Rough figures, taken from calculations and perturbed at random.

Within approximate r2SCAN+rVV10 with HSE06 band edges, the CBO (YScO3 − PdF4) for the YScO3(110)/PdF4(100) heterojunction comes to 4.57 eV.
With approximate r2SCAN+rVV10 with HSE06 band edges, the CBO (BeO − TlF) for the BeO(10-10)/TlF(100) heterojunction is about 4.5 eV.
The short answer is that the approximate r2SCAN+rVV10 with HSE06 band edges CBO (AlP − AlInN2) for the AlP(110)/AlInN2(100) [wurtzite (11-20)] heterojunction is about 0.81 eV.
Approximate r2SCAN+rVV10 with HSE06 band edges | the BeSe(110)/BeSiN2(010) heterojunction | CBO (BeSe − BeSiN2) | about -1.56 eV
When the Sr2NBr(10-14)/Pb2O3(10-1) heterojunction is treated with approximate r2SCAN+rVV10 with HSE06 band edges, the CBO (Sr2NBr − Pb2O3) is 2.35 eV.
The approximate r2SCAN+rVV10 with HSE06 band edges number for the CBO (CaF2 − KAuO2) of the CaF2(110)/KAuO2(011) heterojunction is 3.1 eV.
If you need the CBO (WSe2 − Sb2Te3) for the WSe2(0001)/Sb2Te3(0001) heterojunction, approximate r2SCAN+rVV10 with HSE06 band edges gives about 0.32 eV.
Approximate r2SCAN+rVV10 with HSE06 band edges | the CdCN2(01-12)/RbNdS2(10-14) heterojunction (remark: 4f levels left out) | CBO (CdCN2 − RbNdS2) | about 0.81 eV
The CBO (YNiSb − BeO) obtained with approximate r2SCAN+rVV10 with HSE06 band edges for the YNiSb(100)/BeO(11-20) heterojunction is about -4.57 eV.
In this work, the CBO (Cu2CdSnTe4 − Si3N4) for the Cu2CdSnTe4(101)/trigonal Si3N4(10-10) heterojunction at the approximate r2SCAN+rVV10 with HSE06 band edges level is about -3.04 eV.
For the RbDyO2(0001)/FeAs2(001) heterojunction (remark: 4f levels left out), the CBO (RbDyO2 − FeAs2) at the approximate r2SCAN+rVV10 with HSE06 band edges level of theory is 3.34 eV.
With exchange and correlation described by approximate r2SCAN+rVV10 with HSE06 band edges, the CBO (Sr2Ta2O7 − Ba3As14) for the Sr2Ta2O7(010)/Ba3As14(010) heterojunction is -1.26 eV.
